1. Na$_3$SbOS$_3$ in No. 10: ML-r²SCAN effective mass (holes) 2.57 m0
2. VAs3O8 in C2/m: ML-r²SCAN effective mass (holes) 10.6 m0
3. Ca3MgPtO6 in R-3c: ML-r²SCAN effective mass (holes) 2.31 m0
4. Na3Y2LaS6 in C2/m: ML-r²SCAN+rVV10 effective mass (holes) 1.30 m0
5. K$_2$Sc$_2$NpS$_6$ in No. 12: ML-r²SCAN+rVV10 effective mass (holes) 12.0 m0
6. Rb$_2$KTlF$_4$ in No. 10: ML-r²SCAN effective mass (holes) 3.23 m0
7. Fe$_2$(OH)$_3$F in No. 12: ML-r²SCAN+U effective mass (holes) 15.1 m0
8. LaAgZnAs$_2$ in No. 156: ML-r²SCAN effective mass (holes) 0.318 m0